Formula, Symmetry, Functional, Ionization energy [eV]
Ca1 Ge1 I4 (110) surface, No. 12, ML-r2SCAN+rVV10, 6.19
Ge2 S3 Tl2 (110) surface, No. 15, ML-r2SCAN+rVV10, 4.68